Machine-learning estimates, not calculations

wurtzite GaN (P63mc), La on Ga's site next to interstitial F by ML-DFT-HSE06 → binding energy for EF = Ev + Eg/2 (positive means attraction) 0.73 eV
zinc blende SiGe, defect pair of a Li interstitial defect and a Li interstitial defect, alloy in an ordered configuration by ML-estimated DFT-HSE06 → binding energy for Li_i⁺¹ + Li_i⁺¹ + 2 e⁻ ⇌ (Li_i-Li_i)⁰ (positive means attraction) 0.06 eV
zinc blende GaSb (F-43m), defect pair of a Ta-for-Ga substitution and a W-for-Ga substitution by estimated DFT-HSE06 (remark: shallow levels aren't counted) → (0/+1) CTL above the VBM 0.49 eV
2H-MoS2 (P63/mmc), defect pair of a Ge-for-Mo substitution and a H interstitial defect by surrogate DFT-HSE06 (remark: shallow levels aren't counted) → (−1/0) CTL above the VBM 0.09 eV
monoclinic ZrO2 (P21/c), Nb on Zr's site next to Se on O's site by ML-estimated DFT-HSE06 (remark: shallow levels aren't counted) → (−1/0) CTL below the CBM 0.9 eV
HfO2 (P21/c), Va_Hf-mediated Re_Hf diffusion, monoclinic, q = -1 by ML-predicted DFT-r2SCAN → migration barrier 3.43 eV
zinc blende GaP (F-43m), defect pair of a C-for-P substitution and a Re-for-Ga substitution by estimated DFT-HSE06 → binding energy for neutral pair from neutral constituents (positive means attraction) 1.55 eV
CaF2 (Fm-3m), Ta migration by the interstitial mechanism, fluorite-type, charge +2 by surrogate DFT-HSE06 → migration barrier 2.37 eV